YAgPbO$_{4}$ (Imma, no. 74) | ML-DFT-HSE06 | high-frequency dielectric constant 4.5
CaGd$_{3}$In$_{2}$CuO$_{10}$ (Pca2$_{1}$, no. 29) | ML-r2SCAN+rVV10 | ε(0) 19
(010) Zn$_{3}$HgS$_{3}$O surface (Pm, no. 6) | ML-DFT-r2SCAN | surface energy 0.4 J m⁻²
β-Al1.25In0.25Ga0.5O3/β-AlIn0.25Ga0.75O3 on β-Ga2O3(010) | an ML model of a dielectric-dependent hybrid + spin-orbit coupling (remark: this method failed a lab check) | valence band lineup (β-Al$_{1.25}$In$_{0.25}$Ga$_{0.5}$O$_{3}$ measured from β-AlIn$_{0.25}$Ga$_{0.75}$O$_{3}$) -0.1 eV